Q: What does ML-r2SCAN+rVV10 give for Ca6PtRh (space group Amm2)?
A: The ε2 at 0.5 eV excluding the intraband (Drude) term is 59.

Task: estimate the ML-r²SCAN result for Ge3MnTa (space group Cmcm).
Answer: ε2 at 0.5 eV excluding the intraband (Drude) term 48

Task: estimate the ML-r²SCAN result for NNi2RuW3 (space group Fd-3m).
Answer: ε2 at 0.5 eV excluding the intraband (Drude) term 111

Task: estimate the ML-r²SCAN result for V3Ir3Si4 (space group Amm2).
Answer: ε2 at 0.5 eV excluding the intraband (Drude) term 46

Q: What does ML-r²SCAN give for Pt6Sb5Ta (space group Cmmm)?
A: The ε2 at 0.5 eV excluding the intraband (Drude) term is 84.

Task: estimate the ML-r²SCAN result for Cu2MoNi3 (space group Cmmm).
Answer: ε2 at 0.5 eV excluding the intraband (Drude) term 76

Q: What does ML-r²SCAN give for Hf2Cu9Si (space group P4/mmm)?
A: The ε2 at 0.5 eV excluding the intraband (Drude) term is 67.

Task: estimate the ML-r²SCAN result for InSiTa4 (space group I422).
Answer: ε2 at 0.5 eV excluding the intraband (Drude) term 44.9

Task: estimate the ML-r²SCAN result for Au2In2Zn (space group Pmmn).
Answer: ε2 at 0.5 eV excluding the intraband (Drude) term 69

Q: What does ML-r²SCAN give for CuFeGa (space group I4mm)?
A: The ε2 at 0.5 eV excluding the intraband (Drude) term is 41.1.

Q: What does ML-r²SCAN give for Zr2VAu (space group P4/mmm)?
A: The ε2 at 0.5 eV excluding the intraband (Drude) term is 60.

Q: What does ML-r²SCAN give for Mg5Zn4Zr (space group P4/mmm)?
A: The ε2 at 0.5 eV excluding the intraband (Drude) term is 120.

Q: What does ML-r²SCAN give for Y3ZrFe4 (space group P4/mmm)?
A: The ε2 at 0.5 eV excluding the intraband (Drude) term is 47.

Q: What does ML-r2SCAN+rVV10 give for F2SbWYb2 (space group Fmm2)?
A: The ε2 at 0.5 eV excluding the intraband (Drude) term is 16.8.

Q: What does ML-r²SCAN give for Co3Si5Tb2 (space group Ibam)?
A: The ε2 at 0.5 eV excluding the intraband (Drude) term is 62.

Q: What does ML-r²SCAN give for AlLaNi (space group C2/m)?
A: The ε2 at 0.5 eV excluding the intraband (Drude) term is 53.

Q: What does ML-r2SCAN+rVV10 give for Ba4Te3 (space group R-3m)?
A: The ε2 at 0.5 eV excluding the intraband (Drude) term is 8.5.

Q: What does ML-r²SCAN give for Ga4TiZn5 (space group P4/mmm)?
A: The ε2 at 0.5 eV excluding the intraband (Drude) term is 82.

Task: estimate the ML-r²SCAN result for NbMoRh2 (space group P4/mmm).
Answer: ε2 at 0.5 eV excluding the intraband (Drude) term 31.8

Q: What does ML-r²SCAN give for Ca5Ga4In3La2Ni6 (space group Cmcm)?
A: The ε2 at 0.5 eV excluding the intraband (Drude) term is 71.

Q: What does ML-r2SCAN+rVV10 give for Sr2Pt2Sb (space group C2/c)?
A: The ε2 at 0.5 eV excluding the intraband (Drude) term is 30.0.

Q: What does ML-r²SCAN give for AuGaNiTi (space group F-43m)?
A: The ε2 at 0.5 eV excluding the intraband (Drude) term is 34.0.

Q: What does ML-r²SCAN give for AgAlPdY (space group F-43m)?
A: The ε2 at 0.5 eV excluding the intraband (Drude) term is 54.

Task: estimate the ML-r²SCAN result for AuSc2Zn3 (space group Fmmm).
Answer: ε2 at 0.5 eV excluding the intraband (Drude) term 61